Estimates, from a fitted model

For each compound: ML-estimated bulk modulus K [GPa]; ML-estimated highest optical phonon frequency [cm⁻¹]
F7 K1 Mn1 Ni2 = 78 549
Nd0.7Gd0.3VO4 [I41/amd, tetragonal] = 116 890
Li1 Ni1 = 79 454
Ge1 Rh1 V1 = 179 285
ScI3 (scandium(III) iodide) = 13.9 248
Cu4B2Cl4O13 = 34.9 1330
O1 Ru3 = 263 438
TlSmTe2 = 31.2 131
LaSn4 = 53 150
ScZr2Ir3 = 208 284
Al0.21Fe0.79HO2 = 147 1854
Fe1 Pt1 Re1 Ru1 = 293 236
Br2 O1 Sm2 = 33.2 411
Br1 Cd1 Mg2 N3 Zr1 = 97 687
La0.95Tb0.05B5.86 = 173 1188
In2 Yb1 = 52 152
F2 O3 Rb1 Se1 Y1 = 35.3 826
Co3 Ga1 N1 = 216 564
Cr2 F9 Rb3 = 36.4 562
TbPt3Si = 165 357
Cs1 Ga5 I5 = 14.6 209
VPt8 = 270 201
ZnNb [Pm-3m] = 143 229
Au4 Os1 [Fm-3m, cubic] = 192 157
Nb2SbN [P63/mmc] = 173 577
CsBaF3 = 36.6 265
C1 Ga2 = 109 640
BaZnNF = 76 550
B0.36C0.64N0.67 = 21.0 2601
Ca1 F1 Fe1 Sb1 = 65 340
F3 Ge1 = 24.2 647
C11 Na2 Pr6 = 76 1392